Estimates, from a fitted model

# ML-estimated Vickers hardness H_V [GPa]; ML-estimated Debye temperature [K]
Fe2 Ge4 Mo1, 6.7 429
Sn1 Zr2, 6.7 331
Zn0.19Cd0.81Te, 0.80 168
C4 Hf3 Nb1, 28.4 593
Cr1 Mo1 Rh1 Ta1 V1, 7.1 358
B5 Ta6, 30.7 544
LuCo13, 3.63 399
Hf1 N5 Nb1 Ti1 V1 Zr1, 17.8 592
DyS2CP, 3.17 253
Pb0.9Fe0.07Nb1.93Ti0.1Ta0.01O6 (R3), 4.81 362
Au1 Hf1, 3.12 251
Ti4.944Si2.736Al0.16Ga0.16, 12.6 559
HfBe13, 12.3 864
Nb0.43Sc0.57C, 21.6 743
Ti4O5, 11.4 669
Mg0.0388Fe0.9312Sb1.99As0.02O4, 2.62 267